ML-r2SCAN gives Co2NiBiO6 (Cm, #8) a net magnetization of 0.002 μB/atom. ML-r2SCAN gives CuFeZn4Zr12 (Cmmm, #65) a net magnetization of 0.001 μB/atom. ML-r2SCAN gives Ni3Sc2Ge (P3121, #152) a net magnetization of 0.000 μB/atom. ML-r2SCAN+rVV10 gives NbAlZnMoP2Pd2 (P21/m) a net magnetization of 0.000 μB/atom. ML-HSE06 predicts that Ba5CuO13P3 (P63/m, #176) has a net magnetization of 0.000 μB/atom. ML-r2SCAN gives Pd4IrMg5 (P4/mmm, #123) a net magnetization of 0.000 μB/atom. ML-r2SCAN+rVV10 predicts that Au4AgPt (Cmcm, #63) has a net magnetization of 0.000 μB/atom. ML-r2SCAN predicts that RhTaO4 (Cmmm) has a net magnetization of 0.000 μB/atom.